interface between Ir (001) and W₂C (111); ML-r2SCAN+rVV10 (remark: this method failed a lab check); separation work: 4.91 J m-2
orthorhombic V₂ScK₃O₈ [Pnnm], neutral O vacancy (Vac_O), O-rich; ML-r2SCAN; defect formation enthalpy ΔHf: 5.27 eV
triclinic Mo₃Ta₂ScCsO₁₆ [P1̄]; ML-HSE06; estimated band gap Eg: 4.57 eV
P63/mmc Nb2AlC(0001) on I-43m Pd16S7(110); ML-r2SCAN+rVV10 (remark: this method failed a lab check); ideal work of separation (W_sep): 4.44 J m-2
interface between Co (0001) and YPO₄ (100); ML-r2SCAN+rVV10 (remark: this method failed a lab check); separation work: 0.85 J m-2
monoclinic Cu₂₁Ge₁₁Zn₄S₄₀ [C2]; ML-r2SCAN; incompressibility: 80 GPa
Np(HPO3)2 [C2/m]; ML-HSE06; estimated band gap Eg: 3.70 eV
AlAs/InₓAl₁₋ₓAs (x = 0.5) heterostructure, (001) orientation, at the in-plane lattice constant of InAs; ML-HSE06 + spin-orbit coupling (remark: this method failed a lab check); band offset CBM(In₀.₅Al₀.₅As) − CBM(AlAs): -0.16 eV
monoclinic Si₁₁H₁₂F₃NO₂ [P2₁]; ML-r2SCAN+rVV10; effective mass of a hole (m*h): 3.3 m0
monolayer WSSe (Se side down) on Ir(111); ML-r2SCAN+rVV10 with HSE06 band edges (remark: this method failed a lab check); n-type SBH: 1.15 eV
triclinic C₉H₁₃ClNO₂P [P1̄]; ML-r2SCAN+rVV10; me*: 7.4 m0
rhombohedral FeSmO₂(112̄0) [R3̄m], from the bulk band edges; ML-HSE06 (remark: 4f levels left out); ionisation energy: 3.75 eV
crystalline V3Hf on amorphous HfO2 with 2 O/nm² between them; ML-r2SCAN (remark: a learned potential made the glass; this method failed a lab check); WF_eff: 3.59 eV
tetragonal Th₄Ge₃Se [I4/mmm]; ML-r2SCAN; incompressibility: 93 GPa
Ga3Al on amorphous SiO2; ML-r2SCAN (remark: a learned potential made the glass; this method failed a lab check); WF_eff: 4.11 eV
AgNbO3/YGa0.25Lu0.75O3 on KTaO3(001); an ML model of a dielectric-dependent hybrid + spin-orbit coupling (remark: this method failed a lab check); band offset CBM(YGa₀.₂₅Lu₀.₇₅O₃) − CBM(AgNbO₃): 3.35 eV
Nd₂O₂Se (011̄1) on top of As₂Te₃ (001); ML-r2SCAN+rVV10 with HSE06 band edges (remark: 4f levels left out); band offset VBM(Nd₂O₂Se) − VBM(As₂Te₃): -0.59 eV
GaSb/In₀.₈₁₂₅Al₀.₁₈₇₅As₀.₇₅P₀.₂₅ heterostructure, (001) orientation, at the in-plane lattice constant of GaAs; ML-HSE06 + spin-orbit coupling (remark: this method failed a lab check); band offset CBM(In₀.₈₁₂₅Al₀.₁₈₇₅As₀.₇₅P₀.₂₅) − CBM(GaSb): -0.37 eV
orthorhombic GaBr₂F [Pnna]; ML-r2SCAN+rVV10; me*: 0.49 m0
cubic NiBiSe(1 1 0) [P2₁3]; ML-r2SCAN; electron work function: 4.76 eV
a-Sb₂₂Ge₂₁Se₅₇; an ML model of a learned potential; density: 4.81 g cm⁻³
tetragonal PbZr₃Sr₄O₁₂ [I4mm]; ML-HSE06 (remark: without LO-TO splitting); maximum zone-center phonon frequency (no LO-TO splitting): 794 cm⁻¹
triclinic In₄Pd₂MgBa [P1]; ML-r2SCAN; ΔHf: -0.55 eV/atom
trigonal ordered Cd₀.₂₅Mg₀.₇₅O [P3m1], (Cd_Mg + Mg_Cd) defect complex, charge: 0; ML-r2SCAN; energy cost of swapping two nearby atoms: -0.31 eV
rhombohedral strontium cyanamide (SrCN₂) [R3̄m], Li substituting for Sr (LiSr); ML-r2SCAN with HSE06 band edges (remark: further charges may be stable); ε(0/-1) − Ev: 1.06 eV
P-4m2 InGaSb2(100) [zincblende (110)] on P-6m2 InSe(0001); ML-r2SCAN+rVV10 (remark: this method failed a lab check); ideal work of separation (W_sep): 0.21 J m-2
monoclinic ordered Hg₀.₄Zn₀.₆O [C2]; ML-r2SCAN+rVV10; me*: 0.33 m0
NbAu₂ (112̄0)/InGaN₂ (010) [wurtzite (10-10)] Schottky contact, fit 2; ML-r2SCAN+rVV10 with HSE06 band edges (remark: this method failed a lab check); n-type SBH: 0.02 eV
tetragonal Sr₂TeO₅ [I4mm]; ML-r2SCAN; optical permittivity ε_opt: 3.28
tetragonal BeMg₄Te₄Se(1 1 0) [I4̄], from the bulk band edges; ML-HSE06; ionisation energy: 6.36 eV
monoclinic Nb₉TiZr₂B₆As₆ [C2/m]; ML-r2SCAN; bare plasma frequency ωpl: 2.72 eV
interface between Ni (111) and BaF₂ (111); ML-r2SCAN+rVV10 with HSE06 band edges; n-type SBH: 3.40 eV